# Machine-learning estimates for known or invented materials

| formula | method | remark | energy of formation from the elements [eV per atom] |
|---|---|---|---|
| amorphous Te64Sb23Ga13 | ML-r2SCAN+rVV10 | a learned potential made the glass | -0.08 |
| amorphous Al2O3-Ga2O3 (38 mol% Ga2O3, balance Al2O3) | ML-r2SCAN+rVV10 | a learned potential made the glass | -2.74 |
| amorphous Sn0.95B0.05O1.44N0.36 | ML-r2SCAN+rVV10 | a learned potential made the glass | -1.45 |
| amorphous Ge30Sb23As22Se25 | ML-r2SCAN+rVV10 | a learned potential made the glass | 0.01 |
| amorphous Hf0.69Si0.31O1.13N0.58 | ML-r2SCAN+rVV10 | a learned potential made the glass | -2.76 |
| amorphous Hf75Y25 oxynitride with 79% N | ML-r2SCAN+rVV10 | a learned potential made the glass | -2.18 |
| amorphous HfO2-B2O3 (molar ratio 67.5:32.5) | ML-r2SCAN+rVV10 | a learned potential made the glass | -3.20 |
| amorphous Se33S26Te25Si16 | ML-r2SCAN+rVV10 | a learned potential made the glass | -0.22 |